# Approximate values from a learned model for materials that may not exist (not first-principles results)

triclinic EuBe13Ga4Fe6 in P1 / ML-DFT (r2SCAN) / estimated Eg: 0.00 eV
melt-quenched amorphous La0.78Ca0.14Zr0.08O0.675N0.53 / ML-r2SCAN+rVV10 (remark: a learned potential made the glass) / E-modulus: 68 GPa
interface between Sr(111) and TaSi2(10−11) / ML-r2SCAN+rVV10 (remark: this method failed a lab check) / reversible work per unit area to separate the interface into two free surfaces: 2.01 J/m²
amorphous Ga23Ge11Te66 / ML-hybrid DFT (HSE06) (remark: a learned potential made the glass) / estimated electronic band gap ignoring tail states: 1.40 eV